Machine-learning estimates, not calculations

estimated r2SCAN+rVV10 gives P6/mmm HfB2(0001) on Pnma BaCO3(001) (remark: this method failed a lab check: work of separation) a work of separation per unit area of 0.94 J m-2.
estimated r2SCAN+rVV10 gives Al2O3 (11-23) [R-3c] covered by NdZn (100) [Pm-3m] (remark: this method failed a lab check: work of separation) a work of separation per unit area of 2.28 J m-2.
estimated r2SCAN+rVV10 gives ZrO2 (100) [Pca2_1] covered by BaZrO3 (100) [Pm-3m] a work of separation per unit area of 1.61 J m-2.
estimated r2SCAN+rVV10 gives Cr (110) [Im-3m] covered by Mo3B2 (110) [P4/mbm] a work of separation per unit area of 5.08 J m-2.
estimated r2SCAN+rVV10 gives TiSi2 (001) [Fddd] covered by Zn (0001) [P6_3/mmc] a work of separation per unit area of 1.91 J m-2.
estimated r2SCAN+rVV10 gives Ge2As2Te5 (0001) [P-3m1] covered by SrZn2As2 (0001) [P-3m1] a work of separation per unit area of 0.57 J m-2.
estimated r2SCAN+rVV10 gives Mo (100) [Im-3m] covered by RuB2 (001) [Pmmn] a work of separation per unit area of 4.4 J m-2.
estimated r2SCAN+rVV10 predicts that SrAgP (10-12) [P6_3/mmc] covered by NiB (010) [Cmcm] (remark: this method failed a lab check: work of separation) has a work of separation per unit area of 1.72 J m-2.
estimated r2SCAN+rVV10 gives AlAs (110) [F-43m] covered by KErS2 (0001) [R-3m] a work of separation per unit area of 0.22 J m-2.
estimated r2SCAN+rVV10 predicts that ZnAs2 (100) [P2_1/c] covered by Cs2TeBr6 (100) [Fm-3m] has a work of separation per unit area of 0.28 J m-2.
estimated r2SCAN+rVV10 predicts that Cu3Sn (100) [Pmmn] covered by TaSi2 (0001) [P6_422] has a work of separation per unit area of 2.93 J m-2.
estimated r2SCAN+rVV10 gives Os (10-11) [P6_3/mmc] covered by Hf2Ge (112) [I4/mcm] a work of separation per unit area of 4.86 J m-2.
estimated r2SCAN+rVV10 predicts that Pm-3m CuAu3(100) on Pm-3m CsBr(100) (remark: this method failed a lab check: work of separation) has a work of separation per unit area of 0.58 J m-2.
estimated r2SCAN+rVV10 predicts that Fm-3m TaC(100) on P63/mmc Zr(10-11) has a work of separation per unit area of 3.67 J m-2.
estimated r2SCAN+rVV10 predicts that HfS2 (0001) [P-3m1] covered by PtIn2 (110) [Fm-3m] (remark: this method failed a lab check: work of separation) has a work of separation per unit area of 0.53 J m-2.
estimated r2SCAN+rVV10 gives ZrC (100) [Fm-3m] covered by TaTe2 (20-1) [C2/m] a work of separation per unit area of 0.77 J m-2.
estimated r2SCAN+rVV10 gives Cr (110)/Mo2N (100) (anti-anatase structure) (remark: this method has passed no lab check, and failed one on pairs that react) an interface separation energy of 3.94 J m-2.
estimated r2SCAN+rVV10 gives YN (100) [Fm-3m] covered by Ba3SiO5 (001) [I4/mcm] a work of separation per unit area of 0.85 J m-2.
estimated r2SCAN+rVV10 predicts that MgSc2S4 (100) [Fd-3m] covered by Sr4As2O (001) [I4/mmm] has a work of separation per unit area of 0.72 J m-2.
estimated r2SCAN+rVV10 gives Sm (0001) [P6_3/mmc] covered by YIr2 (100) [Fd-3m] a work of separation per unit area of 3.56 J m-2.
estimated r2SCAN+rVV10 gives YNi2 (110) [Fd-3m] covered by Ta5Ge3 (110) [I4/mcm] a work of separation per unit area of 4.32 J m-2.
estimated r2SCAN+rVV10 predicts that Os (0001)/Ta2O5 (100) (B-type pentoxide structure) (remark: this method failed a lab check: a work of adhesion's change between two substrates) has an interface separation energy of 1.3 J m-2.
estimated r2SCAN+rVV10 predicts that Zr5Te4 (110) [I4/m] covered by TaIr3 (100) [Pm-3m] has a work of separation per unit area of 2.7 J m-2.
estimated r2SCAN+rVV10 predicts that Ni (111) [Fm-3m] covered by CoSi (110) [P2_13] has a work of separation per unit area of 3.82 J m-2.
estimated r2SCAN+rVV10 predicts that NiSi3P4 (100) [I-42m] covered by TiAl3 (001) [I4/mmm] (remark: this method failed a lab check: work of separation) has a work of separation per unit area of 2.68 J m-2.
estimated r2SCAN+rVV10 gives ZrSi2 (021) [Cmcm] covered by NbPd3 (101) [I4/mmm] a work of separation per unit area of 3.95 J m-2.
estimated r2SCAN+rVV10 gives TiC (100) [Fm-3m] covered by Os (10-11) [P6_3/mmc] a work of separation per unit area of 4.14 J m-2.
estimated r2SCAN+rVV10 predicts that K2Te (110) [Fm-3m] covered by ThP (100) [Fm-3m] (remark: this method failed a lab check: work of separation) has a work of separation per unit area of 0.53 J m-2.
estimated r2SCAN+rVV10 predicts that CaF2 (110) [Fm-3m] covered by K3OI (100) [Pm-3m] has a work of separation per unit area of 0.95 J m-2.
estimated r2SCAN+rVV10 predicts that Na2Se (111) [Fm-3m] covered by NdGa2 (10-12) [P6/mmm] (remark: this method failed a lab check: work of separation) has a work of separation per unit area of 0.76 J m-2.
estimated r2SCAN+rVV10 predicts that Co2AlSi2 (11-20) [P-3m1] covered by TiN (100) [Fm-3m] has a work of separation per unit area of 1.77 J m-2.
estimated r2SCAN+rVV10 gives Fe (110)/Sn-terminated Ti2SnC (0001) (211 MAX structure) (remark: this method has passed no lab check, and failed one on pairs that react) an interface separation energy of 3.39 J m-2.